Machine-learning estimates, not calculations

1. ZnRh<sub>2</sub>O<sub>4</sub>(100) on a Ba<sub>3</sub>TiS<sub>5</sub>(001) substrate: estimated r2SCAN+rVV10 work of separation per unit area 1.44 J/m²
2. P63/mmc Ti(10-10) on P4/mmm NbIr(101): estimated r2SCAN+rVV10 work of separation per unit area 4.72 J/m²